ML-r²SCAN gives Cd6CuIn3Li2S12 in P4/nmm an electronic permittivity by r2SCAN of 6.3. ML-HSE gives O4SnTi in I41md an electronic permittivity of 4.9. ML-r2SCANh predicts that B2FeLaO6 in R-3 has an electronic permittivity of 3.8. ML-HSE gives Gd4ZnCdSi5O18 in Cccm an electronic permittivity of 3.1. ML-r2SCAN+U+rVV10 and HSE06 predicts that RbTlCl3 in C2/c has an electronic permittivity of 3.3. ML-r²SCAN gives Al2BiLaS6 in Pmn21 an electronic permittivity by r2SCAN of 7.0. ML-r²SCAN predicts that CdF6Sr2 in I4/mmm has an electronic permittivity of 2.3. ML-r²SCAN predicts that Ba3P4Sb2 in P-1 has an electronic permittivity by r2SCAN of 10.